# Output of a DFT surrogate for real and hypothetical materials (not simulated directly)

ML-HSE06 run on C11H12AgBrN2 (P-1) finished: predicted energy gap = 3.69 eV